# A fitted model's guesses for materials that may not exist

Mg2Cu3OS4(102) surface (space group Pnma, #62) was studied in ML-r2SCAN+rVV10, where its surface energy equals 0.7 J/m^2.
Within ML-r2SCAN+rVV10, Tl2CaSnSe4 (space group I-42m, #121) is found to have a modulus of rigidity of 12 GPa.
Ti4SnN3 (space group P63/mmc, #194) was studied in ML-r2SCAN, where its formation energy equals -1.6 eV atom⁻¹.
SrHfZr2GeSb3 (space group P3m1) was studied in ML-r2SCAN, where its formation energy equals -0.9 eV atom⁻¹.
Within an ML model of a dielectric-dependent hybrid+SOC, the β-Ga2O3–β-(AlxGa1−x)2O3 (x = 0.625) heterointerface on a (001) β-Ga2O3 substrate (remark: this method failed a lab check) is found to have a ΔE_c (β-Al1.25Ga0.75O3 relative to β-Ga2O3) of 1.1 eV.
cubic PrHg(100) on trigonal SrGeTeO6(11-20) was studied in ML-r2SCAN+rVV10 with HSE06 band edges (remark: this method failed a lab check; 4f levels left out), where its φ_Bn equals 0.6 eV.
a film of cubic PdAs2(100) on monoclinic BaO2H2(10-1) was studied in ML-r2SCAN+rVV10 (remark: this method failed a lab check), where its work of separation equals 0.6 J/m^2.
Within ML-r2SCAN, Ni4Be2Cd2In (space group P63mc) is found to have a modulus of rigidity of 49 GPa.
melt-quenched amorphous As52Sb8S40 (at.%) was studied in ML-r2SCAN+D3 (remark: a learned potential made the glass), where its formation energy E_f equals 0.0 eV atom⁻¹.
Within ML-r2SCAN, La4LuGaAg2Au (space group Pm-3m, #221) is found to have a modulus of rigidity of 20 GPa.
LaCoTa (space group P-1, #2) was studied in ML-r2SCAN, where its estimated bandgap equals 0.0 eV.
CaAg2Zn2 (space group I4/mmm, #139) was studied in ML-r2SCAN, where its estimated bandgap equals 0.0 eV.
Within ML-r2SCAN+rVV10, amorphous As21Ge20S47Se12 (remark: a learned potential made the glass) is found to have a density ρ of 3.3 g/cm^3.
Lu15Bi16ReO48 (space group P1) was studied in ML-r2SCAN, where its static ε_r equals 25.
Within ML-r2SCAN+U, Mn2V2O7 (space group C2/m, #12) is found to have a valence-band hole effective mass of 2.8 m_e.
Within ML-r2SCAN, apatite-type Ba5V3O12Cl(10-10) surface is found to have an ionisation energy of 5.7 eV.
Within ML-r2SCAN+rVV10, melt-quenched amorphous (La2O3)0.264(HfO2)0.45(Ta2O5)0.163(Al2O3)0.124 (remark: a learned potential made the glass) is found to have an E of 105 GPa.
Within ML-r2SCAN+rVV10 with HSE06 band edges, the orthorhombic In4Se3(100)/cubic PbTiO3(100) heterojunction, lattice match 3 is found to have a ΔE_v (In4Se3 relative to PbTiO3) of 2.0 eV.
Within ML-r2SCAN, MgPd7Au4 (space group P-1, #2) is found to have an ω_p of 4.4 eV.
the AlAs–GaP1−xSbx (x = 0.4375) heterointerface on a (001) In0.25Al0.75P substrate was studied in ML-HSE06+SOC (remark: this method failed a lab check), where its ΔE_v (AlAs relative to GaP0.5625Sb0.4375) equals -1.0 eV.
Li7Cr7Bi2C14O45 (space group R-3, #148) was studied in ML-r2SCAN, where its estimated bandgap equals 1.9 eV.
A vacancy on the H sublattice in CaNH (space group Pnma, #62) was studied in ML-HSE06 (remark: further charges may be stable), where its E(0/1-) - E_VBM equals 1.0 eV.
melt-quenched amorphous Si9Te59S32 (at.%) was studied in ML-r2SCAN+rVV10 (remark: a learned potential made the glass), where its E equals 17 GPa.
Within ML-r2SCAN+rVV10, bilayer MgCu3Cl2(OH)6 (remark: this method failed a lab check) is found to have a work of separation of 0.74 J/m^2.